ML-r2SCAN meta-GGA gives amorphous Sb23Si7Co70 (remark: a learned potential made the glass) a dielectric constant κ (static) of 17.

ML-r2SCAN meta-GGA gives a-As<sub>22</sub>Sb<sub>18</sub>Se<sub>28</sub>S<sub>32</sub> (remark: a learned potential made the glass) a dielectric constant κ (static) of 15.